{"formula": "NiV5", "sg": "Cm", "xc": "ML-r2SCAN meta-GGA", "plasma frequency ωp [eV]": 3.36}
{"formula": "Ag₂RbF₄", "sg": "No. 11", "xc": "ML-r²SCAN+U", "plasma frequency ωp [eV]": 1.11}
{"formula": "CaNiCuPt", "sg": "R3m", "xc": "ML-r2SCAN meta-GGA", "plasma frequency ωp [eV]": 4.07}
{"formula": "La3Ta3Zn6Ni15Os", "sg": "Pm", "xc": "ML-r2SCAN meta-GGA", "plasma frequency ωp [eV]": 2.18}
{"formula": "Rh₂₄Cr₆TiSc₂", "sg": "No. 164", "xc": "ML-r2SCAN meta-GGA", "plasma frequency ωp [eV]": 3.76}
{"formula": "Bi₂Cu₅CrSc₂SbTe₅", "sg": "No. 164", "xc": "ML-r²SCAN+rVV10", "plasma frequency ωp [eV]": 2.21}
{"formula": "Sr₈CoSi₃Ge₂₁Ru₇", "sg": "No. 1", "xc": "ML-r2SCAN meta-GGA", "plasma frequency ωp [eV]": 1.86}
{"formula": "Al₃Pt₂V", "sg": "No. 19", "xc": "ML-r2SCAN meta-GGA", "plasma frequency ωp [eV]": 1.89}
{"formula": "Sr₁₁La₃", "sg": "No. 71", "xc": "ML-r2SCAN meta-GGA", "plasma frequency ωp [eV]": 1.28}
{"formula": "ZnIrCuNi", "sg": "No. 194", "xc": "ML-r2SCAN meta-GGA", "plasma frequency ωp [eV]": 4.59}
{"formula": "BPt6Ge", "sg": "P4/mmm", "xc": "ML-r2SCAN meta-GGA", "plasma frequency ωp [eV]": 3.17}
{"formula": "LaCoAl", "sg": "P4/nmm", "xc": "ML-r2SCAN meta-GGA", "plasma frequency ωp [eV]": 3.20}
{"formula": "Ba2AlGe10Ru7", "sg": "P63/mmc", "xc": "ML-r2SCAN meta-GGA", "plasma frequency ωp [eV]": 2.17}
{"formula": "SnPd₆La", "sg": "No. 123", "xc": "ML-r2SCAN meta-GGA", "plasma frequency ωp [eV]": 3.51}
{"formula": "Rh₃Co₄AlTi", "sg": "No. 62", "xc": "ML-r2SCAN meta-GGA", "plasma frequency ωp [eV]": 3.25}
{"formula": "Rh₂₇Ir₉Sn₄Ho₈", "sg": "No. 20", "xc": "ML-r2SCAN meta-GGA", "plasma frequency ωp [eV]": 2.66}
{"formula": "PtPd₄Co", "sg": "No. 12", "xc": "ML-r2SCAN meta-GGA", "plasma frequency ωp [eV]": 5.45}
{"formula": "Hf₄Cu₅Si₈Pt", "sg": "No. 11", "xc": "ML-r2SCAN meta-GGA", "plasma frequency ωp [eV]": 2.97}
{"formula": "Ba2Cu5Si4", "sg": "C2/m", "xc": "ML-r2SCAN meta-GGA", "plasma frequency ωp [eV]": 3.37}
{"formula": "Ru₂Ir₂SnZr₂Th", "sg": "No. 160", "xc": "ML-r2SCAN meta-GGA", "plasma frequency ωp [eV]": 2.71}
{"formula": "Ga₃SnEu", "sg": "No. 107", "xc": "ML-r2SCAN meta-GGA", "plasma frequency ωp [eV]": 3.93}
{"formula": "Ba2Pt2Sn", "sg": "C2/c", "xc": "ML-r²SCAN, from the Fermi surface", "⟨ωp⟩ [eV]": 2.45}
{"formula": "WZrSi", "sg": "No. 189", "xc": "ML-r2SCAN meta-GGA", "plasma frequency ωp [eV]": 2.69}
{"formula": "Ba2Co3Bi4", "sg": "Cmce", "xc": "ML-r²SCAN+rVV10", "plasma frequency ωp [eV]": 1.82}
{"formula": "Mn₂Ni₅", "sg": "No. 66", "xc": "ML-r2SCAN meta-GGA", "plasma frequency ωp [eV]": 4.13}
{"formula": "Sc₆Be₂B₆PtRh₁₀Au₅", "sg": "No. 2", "xc": "ML-r2SCAN meta-GGA", "plasma frequency ωp [eV]": 2.85}
{"formula": "Ti₈Fe₄Y", "sg": "No. 139", "xc": "ML-r2SCAN meta-GGA", "plasma frequency ωp [eV]": 2.54}
{"formula": "Cu₂Co₃Zn₂₀Hf₂₅", "sg": "No. 25", "xc": "ML-r2SCAN meta-GGA", "plasma frequency ωp [eV]": 2.03}
{"formula": "AlPt₃Mg₂", "sg": "No. 166", "xc": "ML-r²SCAN, from the Fermi surface", "⟨ωp⟩ [eV]": 4.74}
{"formula": "Al₁₂La₃Ca", "sg": "No. 69", "xc": "ML-r2SCAN meta-GGA", "plasma frequency ωp [eV]": 3.44}
{"formula": "In₂IrMg", "sg": "No. 63", "xc": "ML-r2SCAN meta-GGA", "plasma frequency ωp [eV]": 4.84}
{"formula": "LaMg2Ru", "sg": "Cmcm", "xc": "ML-r2SCAN meta-GGA", "plasma frequency ωp [eV]": 3.25}